Neural-network predictions for possibly hypothetical materials.

ML-r²SCAN+rVV10 gives cubic Na2Se(110) on top of cubic C(111) (remark: this method failed a lab check) an ideal work of separation of 1.55 J m-2. ML-r²SCAN+rVV10 predicts that Fm-3m Co2FeAl(110) on P-3m1 HfS2(0001) (remark: this method failed a lab check) has an ideal work of separation of 1.07 J m-2. ML-r²SCAN+rVV10 predicts that hexagonal Pt2B(0001) on top of cubic ZnGa2O4(111) (remark: this method failed a lab check) has an ideal work of separation of 2.32 J m-2. ML-r²SCAN+rVV10 gives cubic CoSi(111) on top of cubic Mg2Sn(111) (remark: this method failed a lab check) an ideal work of separation of 2.14 J m-2. ML-r²SCAN+rVV10 gives rock-salt PaN(100) on top of B2 YAg(100) (remark: this method failed a lab check) an ideal work of separation of 2.22 J m-2. ML-r²SCAN+rVV10 gives tetragonal W2B(101) on top of cubic CdSe(100) (remark: this method failed a lab check) an ideal work of separation of 2.38 J m-2. ML-r²SCAN+rVV10 gives Fddd TiGe2(111) on R-3m LaCuO2(01-12) (remark: this method failed a lab check) an ideal work of separation of 0.84 J m-2. ML-r²SCAN+rVV10 gives orthorhombic Ca2SnO4(111) on top of rock-salt MgO(100) (remark: this method failed a lab check) an ideal work of separation of 0.89 J m-2.